Estimates, from a fitted model

# ML-estimated static dielectric constant ε_s; ML-estimated Debye temperature [K]
BiBr0.95I0.05O 44, 164
Cu7CdTlSe2Cl9O8 7.9, 211
HfMgNb2S8 33, 288
BaCGe3O9 8, 408
Zn3AlS7SiH 8.0, 311
Li4CaB1.98Sc0.02O6 8, 618
HoIO (P4/nmm) 12, 203
Ni2ClO3 (P21/c) 5.9, 393
Cu0.06Zn0.94SeO3 9, 330
PbTi0.9Hf0.1O3 120, 308
YNb2BiO8 34, 385
NbTiTbS6 35, 309
K0.7Cs0.3BeAsO4 6.4, 398
Ba1.99Sr0.01YNbCe0.016O6.032 43, 456
AgBr0.94Cl0.06 12, 148
Sr2PrNbO6 33, 413
Ba1.7Mn0.3HoNbCe0.018O6.04 35, 415
KTaS3 39, 222
Pb0.3Sn0.7Se 190, 196
TiGdPO6 18, 493
Mg0.82Fe0.18O 11, 800
CoTiY2O6 22, 522
BiNbCu0.007V0.0054S0.0006O4.022 51, 328
LiO3Cl (P21/m) 5.7, 346
KCa2(HVO4)(H2VO4)3·2H2O 7.8, 400
Sr2K2Ge2O7 (P-3) 9, 343
Ta2HfMgTe8 33, 173
V2GdBa2PO11 12, 352
AlTa2IO6 18, 342
NdSr4B3O10 11, 404
PbZr0.55Ti0.45O3 280, 305
LiBiMoWO8 30, 303